Estimates, from a fitted model

ML-estimated Debye temperature [K]
Er₄InRh 200
In₂CoAs₃ 240
Sm2Fe3Si5 450
Ca₆MnO₅ 490
Ce₅Fe₂O₆ 340
TiSi2Ni2 470
Y₆Co₀.₉₈Al₂.₀₂ 280
VNiSe 310